Machine-learning estimates, not calculations

Si, Nb_Si–V_Si complex [-1], diamond-cubic / surrogate r2SCAN / migration barrier: 1.99 eV
w-AlN, Nb_Al-Y_Al pair / ML-HSE06 / binding energy of the +2 complex: 0.15 eV
3C-SiC, O_i with charge +2 / ML-predicted HSE06 / rate-limiting migration barrier: 3.77 eV
rock-salt MgO, nearest-neighbor pair of Mg substituting for O and Ba on the Mg site / ML-HSE06 / complex binding energy, Ba_Mg(0) + Mg_O(-1) → Ba_Mg–Mg_O(-1): 1.08 eV
α-quartz SiO2 (space group P3221), interstitial F next to interstitial O / surrogate HSE06 (remark: shallow levels aren't counted) / +1/0 ionization level above the VBM: 0.61 eV
β-Si3N4 (space group P63/m), As substituting for Si and one O atom in place of a host N atom on neighbouring sites / ML-HSE06 (remark: shallow levels aren't counted) / energy of the 0/-2 transition below the conduction band bottom: 1.34 eV
zinc-blende GaP, complex of sodium in place of one gallium atom and interstitial oxygen / surrogate HSE06 (remark: shallow levels aren't counted) / transition level above valence band (-1/-2): 0.78 eV
monoclinic HfO2 (space group P21/c), Ni interstitial and As occupying one Hf site side by side / surrogate HSE06 / Fermi-level-dependent binding energy at mid-gap: 0.59 eV
germanium, F atom at an interstitial site in charge state +1 / surrogate HSE06 / diffusion barrier: 1.52 eV
m-ZrO2, In on the Zr site paired with a Cr atom at an interstitial site / surrogate HSE06 / charge-conserving binding energy for In_Zr(-1) + Cr_i(+3) → In_Zr–Cr_i(+2): 1.02 eV
beta-Ga2O3 (space group C2/m), single Cu interstitial in the first coordination shell of Li at a site normally held by Ga / ML-predicted HSE06 / binding energy of the neutral pair: 5.99 eV
zinc-blende CdTe (space group F-43m), nearest-neighbor pair of a B atom occupying a Cd site and an As_Cd substitution / ML-estimated HSE06 / charge-conserving binding energy for As_Cd(+1) + B_Cd(+1) → As_Cd–B_Cd(+2): -0.01 eV
A-La2O3, complex of a Sc_La substitution and W at a La site / surrogate HSE06 (remark: shallow levels aren't counted) / thermodynamic -1/-2 level above the valence band: 4.69 eV
bulk 2H-WSe2, one Ti atom in place of a host W atom in the first coordination shell of Re substituting for W / ML-HSE06 / energy released by the reaction Re_W(+1) + Ti_W(-2) → Re_W–Ti_W(-1): 0.81 eV
2H-WS2, Hf_W-Ti_W complex / ML-estimated HSE06 / binding energy of the neutral pair: 0.1 eV
quartz-type GeO2, P_O-Zn_Ge complex / surrogate HSE06 / fixed-charge binding energy (q = -2): 0.87 eV
tetragonal SrTiO3, Ga at a site normally held by Ti in the first coordination shell of substitutional B on the Sr site / surrogate HSE06 (remark: shallow levels aren't counted) / E_C − ε(+2/+1): 2.94 eV
wurtzite BeO, B substituting for Be and Si at a site normally held by Be side by side / estimated HSE06 (remark: shallow levels aren't counted) / ε(+3/+1) above the valence band maximum: 5.32 eV
Hf0.5Zr0.5O2 in hafnia's polar orthorhombic form, with Hf and Zr in alternate (001) planes, Na substituting for Hf adjacent to an interstitial Na atom / ML-HSE06 / defect-pair binding energy for Na_Hf(-1) + Na_i(+1) → Na_Hf–Na_i(0): 0.65 eV
zinc-blende ZnSe (space group F-43m), Y-on-Zn substitution directly beside N occupying one Se site / ML-HSE06 / binding energy of the 0 complex: 0.8 eV
zinc-blende ZnS, Zr_Zn substitutional defect next to a single S vacancy / ML-estimated HSE06 / reaction energy gain for Zr_Zn(+1) + v_S(0) → Zr_Zn–v_S(+1): 1.16 eV
zinc-blende ZnTe, complex of Ga replacing a Zn atom and P at a Zn site / surrogate HSE06 / binding energy for Ga_Zn(+1) + P_Zn(+1) → Ga_Zn–P_Zn(+2): -0.08 eV
wurtzite ZnO (space group P63mc), Cl-on-O substitution and an extra Zn atom between lattice sites side by side / estimated HSE06 / binding energy at E_F = mid-gap: -1.07 eV
cubic InP (space group F-43m), Li on In's site next to Zn on In's site / surrogate HSE06 (remark: shallow levels aren't counted) / energy of the -1/-2 transition above the valence band top: 0.52 eV
BN (space group F-43m), interstitially diffusing Cu, q = 0, zinc-blende / ML-HSE06 / migration barrier: 0.58 eV
wurtzite GaN, interstitially diffusing Te in the +2 charge state / surrogate r2SCAN / kinetic barrier to long-range diffusion: 1.27 eV
CaF2 (space group Fm-3m), Sb-on-Ca substitution immediately neighbouring interstitial Cr / surrogate HSE06 / energy released by the reaction Sb_Ca(-2) + Cr_i(-1) → Sb_Ca–Cr_i(-3): 1.4 eV
α-SnO, carbon replacing an oxygen atom next to molybdenum substituting for tin / ML-predicted HSE06 / defect-pair binding energy for C_O(0) + Mo_Sn(+1) → C_O–Mo_Sn(+1): 0.55 eV
crystalline InGaZnO4, with Ga and Zn ordered in rows, F interstitial immediately neighbouring the As_O substitutional defect / estimated HSE06 (remark: shallow levels aren't counted) / +2/+1 ionization level above the VBM: 1.59 eV
bixbyite In2O3, complex of Al at an In site and a Te_O substitution / ML-HSE06 (remark: shallow levels aren't counted) / transition level above valence band (+6/+4): 0.6 eV
anatase TiO2, Ba atom occupying a Ti site next to P on the Ti site / ML-predicted HSE06 (remark: shallow levels aren't counted) / thermodynamic charge transition level (+1/-1) from the valence band: 1.62 eV
rhombohedral LaAlO3, nearest-neighbour configuration of interstitial Ni and a single Ti atom replacing La / ML-predicted HSE06 (remark: shallow levels aren't counted) / +2/+1 thermodynamic level (from VBM): 2.77 eV